Estimates from a network trained on simulations for possibly hypothetical materials (not calculations).

orthorhombic Mg3Ga2Sn3 (Cmcm)
functional: ML-DFT-r2SCAN
ωp: 5.07 eV

tetragonal RbLaCr2Ni6Te12 (P4/m)
functional: ML-DFT-r2SCAN
ωp: 1.80 eV

hexagonal Ca3AgRh3Si2 (P-62m)
functional: ML-DFT-r2SCAN
ωp: 3.58 eV

monoclinic CrFe2Pt8 (C2/m)
functional: ML-DFT-r2SCAN
ωp: 3.05 eV

monoclinic Rh5In2As (C2)
functional: ML-DFT-r2SCAN
ωp: 2.61 eV

CrTa3S6 (I4/m)
functional: ML-r2SCAN+rVV10
ωp: 1.91 eV

Ta2ZrGa (Pmmn)
functional: ML-DFT-r2SCAN
ωp: 4.00 eV

rhombohedral AlVGa2CuNi3 (R3m)
functional: ML-DFT-r2SCAN
ωp: 3.13 eV

trigonal RbMn4S8 (P-3m1)
functional: ML-DFT-r2SCAN
ωp: 1.51 eV

orthorhombic LiPd4CuSn2 (F222)
functional: ML-DFT-r2SCAN
ωp: 6.14 eV

tetragonal Ti2SiPt2CuAl2 (P-4m2)
functional: ML-DFT-r2SCAN
ωp: 2.84 eV

Ti2CBi (R-3m)
functional: ML-DFT-r2SCAN
ωp: 5.17 eV

ZrNb2Ag (Cmcm)
functional: ML-DFT-r2SCAN
ωp: 4.34 eV

tetragonal BaYMn2O5 (P4/nmm)
functional: ML-r2SCAN+U
ωp: 1.75 eV

orthorhombic FeIr3 (Pmmm)
functional: ML-DFT-r2SCAN
ωp: 4.76 eV

hexagonal Y15Ti3Ga12Co (P6_3/mmc)
functional: ML-DFT-r2SCAN
ωp: 1.39 eV

orthorhombic Mg4RhCo3 (Pmm2)
functional: ML-DFT-r2SCAN
ωp: 3.47 eV

orthorhombic CaLaGe3 (Fmmm)
functional: ML-DFT-r2SCAN
ωp: 2.39 eV

cubic Dy3Sc4Ga24Co2 (Fm-3)
functional: ML-DFT-r2SCAN
ωp: 2.96 eV

tetragonal CuInPdSnAs (P4/nmm)
functional: ML-DFT-r2SCAN
ωp: 5.49 eV

cubic PdRuIrCo (F-43m)
functional: ML-DFT-r2SCAN
ωp: 5.34 eV

tetragonal Sc4VIn3Ru3Rh8 (P4/mmm)
functional: ML-DFT-r2SCAN
ωp: 3.03 eV

cubic CaMn4As12 (Im-3)
functional: ML-DFT-r2SCAN
ωp: 2.21 eV

tetragonal GdScRuB6 (P4/mmm)
functional: ML-DFT-r2SCAN
ωp: 2.69 eV

monoclinic TiCo2 (C2/m)
functional: ML-DFT-r2SCAN
ωp: 3.22 eV

ZnCrNiIr2RuPt2 (Cmm2)
functional: ML-r2SCAN, from the Fermi surface
average plasma frequency ωp: 3.61 eV

cubic V6NiZn (Pm-3)
functional: ML-DFT-r2SCAN
ωp: 2.61 eV

orthorhombic Sc2PdAg3 (Fmmm)
functional: ML-DFT-r2SCAN
ωp: 4.24 eV

triclinic Zn3Ga7Cu6Au (P1)
functional: ML-DFT-r2SCAN
ωp: 6.36 eV

SrNi6Ge4 (P-6m2)
functional: ML-DFT-r2SCAN
ωp: 3.36 eV

tetragonal Y3PtSi3 (P4/mmm)
functional: ML-DFT-r2SCAN
ωp: 2.58 eV

tetragonal Mg2Au2Sb (P4/mbm)
functional: ML-DFT-r2SCAN
ωp: 6.70 eV